Calculated results with some random noise added

1. germanium, single Al atom replacing Ge and a single P atom replacing Ge on neighbouring sites: approximate HSE06 neutral-state association energy 1.46 eV
2. β-Ga2O3, nearest-neighbor pair of a H interstitial and Be substituting for Ga: approximate HSE06 binding energy with the Fermi level at the conduction band's bottom 0.64 eV
3. alpha-quartz SiO2, C_O-Na_i pair: approximate HSE06 (remark: C_O–Na_i(+1) is lower with its parts further apart) energy lowering upon pairing, C_O(0) + Na_i(+1) → C_O–Na_i(+1) -0.38 eV
4. bixbyite In2O3, F on O's site next to Ge on In's site: approximate HSE06 binding energy (positive if they attract) (between neutral defects) 0.24 eV